Learned estimates of DFT results for materials that may not exist (not calculations)

Calculations on CdGa2S4 (Pc) with ML-r²SCAN yield an E of 54 GPa.

Calculations on YCl3 (R-3) with ML-HSE yield a predicted smallest direct gap including spin–orbit coupling (SOC) of 6.23 eV.

With ML-r²SCAN, we obtain for Cu2InAlS4 (I-42m) a position of the strongest infrared absorption band of 404 cm^-1.

With ML-r2SCAN+rVV10, we obtain for Na2SnSb2S6 (P-3) a largest phonon band gap of 23 cm^-1.